According to ML-r2SCAN+rVV10, Ni3Sn4(001) on GaGeTe(0001) (remark: this method failed a lab check) has a work of separation per unit area of 0.43 J m⁻².
According to ML-r2SCAN+rVV10, Bi3Se6Y [#11] has a κ_L (avg., isotopically pure, 300 K, r2SCAN-BTE) of 0.94 W m⁻¹ K⁻¹.
According to ML-r2SCAN, Ba12Bi5Sr6Zr10 [#6] has a shear modulus μ of 12.8 GPa.
According to ML-r2SCAN, a neutral vacancy on the O sublattice in BiO4Ti [#52] (under oxygen-rich conditions) has a formation energy of 1.01 eV.
According to ML-RPBE, the (0001) surface plane of Mg [#194] has an E_ads of OH (RPBE) of -1.23 eV.
At the ML-r2SCAN level, the interface between RhIn and InAlP2(001) shows an areal energy density of the interface of 0.75 J m⁻².
At the ML-r2SCAN level, BiCuSn [#216] shows an α_V/3 at 300 K of 18.2 ×10⁻⁶ K⁻¹.
According to ML-r2SCAN with HSE06 band edges, Ce on Y's site in YTaO4 [C2/c] (in the growth that favours it most) (remark: further charges may be stable) has an E_form (E_F at midgap) of -0.11 eV.
According to ML-r2SCAN+rVV10, AuBaF [#63] has a plasma energy ħω_p of 0.80 eV.
According to ML-r2SCAN+U, Li5Ni2CoMn2O10 [P1] has an average electron effective mass of 3.9 m_e.
At the ML-r2SCAN level, the (110) surface plane of F4Pd [#43] (from the bulk band edges) shows a VBM depth below vacuum of 9.74 eV.
At the ML-r2SCAN+U level, O5ScSiZn [#15] shows an average electron effective mass of 4.5 m_e.
At the ML-r2SCAN+U level, the (100) surface plane of CdF6Na2Ni [#14] shows a surface energy of 0.63 J m⁻².
At the ML-r2SCAN level, the interface between VSb2 and AlGaN2(000-1) shows an areal energy density of the interface of 1.68 J m⁻².
According to ML-r2SCAN, the (11-20) surface of Sr12Mg3In4CoPd [R3m] has a work function Φ of 2.58 eV.
At the ML-DD-RSH-CAM level, W on Nb's site in NbAsO4 [Pna21] (remark: further charges may be stable) shows a transition level ε(0/−) measured from the VBM of 3.88 eV.